Estimates for ideal, clean interfaces

crystal; theory; remark; interface separation energy [J m⁻²]
Pt2B(10-10) on an AlInAs2(112) [zincblende (110)] substrate; surrogate r2SCAN+rVV10; this method failed a lab check: work of separation; 1.7
V3B4(001) on a CdTe(100) substrate; surrogate r2SCAN+rVV10; this method failed a lab check: work of separation; 1.95